Machine-learning estimates.

ML-r2SCAN+rVV10 predicts that NiAl(110) on BaF2(110) (fluorite structure) (remark: this method failed a lab check) has a work of separation of 0.6 J/m². ML-r2SCAN+rVV10 predicts that CaGe₂Te₃ in P3 has a hole mass of 0.6 m_e.